Source of all values: a machine-learned model estimating the named method's output, not calculations or measurements. Some random noise has been added.

What does ML-estimated HSE06 give for the neutral binding energy (referenced to the two isolated neutral defects, positive if pairing is favoured) of a defect pair in SnO with Mg on the Sn sublattice next to Te at a site normally held by O? -0.53 eV.
The entry for the S_O substitutional defect paired with a single Cr interstitial at nearest-neighbour distance in Sc2O3 (Ia-3) records the ML-estimated HSE06 association energy (energy released on pairing, with all species neutral) as 0.2 eV.
Based on ML-estimated HSE06, the pair binding energy for an extra B atom between lattice sites as a nearest neighbour of a vacancy left by a missing S atom in bulk 2H-WS2 (remark: all defects neutral) is estimated at about 3.06 eV.
Q: What is the ML-estimated HSE06 binding energy (energy released when two neutral defects form a neutral pair) for the nearest-neighbour pair of a single Mo interstitial and the Hf-on-Zn substitution in ZnTe? A: about 1.3 eV.
Note that the ML-estimated HSE06 binding energy for ZnS (F-43m) containing the Ni-on-Zn substitution and Ga occupying one Zn site as nearest neighbours (remark: all defects neutral) is 1.7 eV.
In the ML-estimated HSE06 description of the Cr-on-Ce substitution as a nearest neighbour of the Ca-on-Ce substitution in fluorite CeO2, the defect binding energy (pair and separate parts all uncharged, positive means bound) is 1.3 eV.
When Nb occupying one Al site and the N_O substitutional defect side by side in Al2O3 (R-3c) is treated with ML-estimated HSE06, the binding energy (energy released when two neutral defects form a neutral pair) is 6.12 eV.
For a system consisting of Br occupying one As site immediately neighbouring an interstitial C atom in zinc-blende GaAs, the ML-estimated HSE06 pair binding energy (energy of the isolated neutral defects minus that of the neutral pair) is 0.5 eV.
System: the nearest-neighbour pair of the Ti interstitial and a single Zn atom replacing Ti in rutile TiO2; functional: ML-estimated HSE06; pair dissociation energy (energy needed to split the neutral pair into isolated neutral defects): 4.92 eV.
Our ML-estimated HSE06 estimate of the pair dissociation energy (energy needed to split the neutral pair into isolated neutral defects) for the 1NN complex of N substituting for O with substitutional Ba on the Sn site in litharge-type SnO is about 0.1 eV.
The predicted binding energy (drop in energy from two distant neutral defects to one neutral pair) for Ca substituting for Al and an interstitial C atom in adjacent positions in the rhombohedral LaAlO3 lattice, using ML-estimated HSE06, is 1.7 eV.
